# Output of a DFT surrogate for possibly hypothetical materials (not calculations)

Calculations on Be$_4$GeN$_4$ in No. 137 with ML-r2SCAN meta-GGA yield a static relative permittivity of 10.7.
With ML-r2SCANh, we obtain for Pb$_2$Hf$_3$O$_8$ in No. 12 a static relative permittivity of 24.4.
Calculations on the (01$\bar{1}$1) Mg$_2$SbN$_3$ surface in No. 143 with ML-r2SCAN meta-GGA yield an ionization potential (IP) of 4.60 eV.
Calculations on K$_4$Be$_3$Zn$_3$Se$_8$ in No. 189 with ML-r2SCAN+rVV10 yield a formation energy from the elements of -1.06 eV atom⁻¹.